Surrogate-model predictions

* 4H-SiC, As_Si substitution next to cobalt replacing a carbon atom: surrogate HSE06 binding energy (positive if they attract) (As_Si(+1) + Co_C(0) → As_Si–Co_C(+1)) 0.71 eV